Rough figures, taken from calculations and perturbed at random

approximate hybrid DFT (HSE06) gives B<sub>C</sub>–v<sub>Si</sub> in 3C-silicon carbide in F-43m, no. 216 (remark: B_C–v_Si(0) can rearrange into a lower defect; B_C–v_Si(-1) can rearrange into a lower defect) a transition level ε(0/-) measured from the VBM of 1.42 eV.

approximate hybrid DFT (HSE06) gives v<sub>O</sub>–H<sub>i</sub> in monoclinic hafnia in P2<sub>1</sub>/c, no. 14 a transition level ε(-/2-) measured from the VBM of 5.37 eV.

approximate hybrid DFT (HSE06) gives La<sub>Hf</sub>–W<sub>Hf</sub> in ordered Hf<sub>0.5</sub>Zr<sub>0.5</sub>O<sub>2</sub> in Pc, no. 7 (chemically ordered alloy) (remark: some electrons of La_Hf–W_Hf(-4) may be the host's own; some electrons of La_Hf–W_Hf(-5) may be the host's own; La_Hf–W_Hf(-5) may not be converged) a transition level ε(4-/5-) measured from the VBM of 4.92 eV.

approximate hybrid DFT (HSE06) predicts that Zn<sub>Al</sub>–Zr<sub>Al</sub> in sapphire (aluminum oxide) has a transition level ε(0/-) measured from the VBM of 6.86 eV.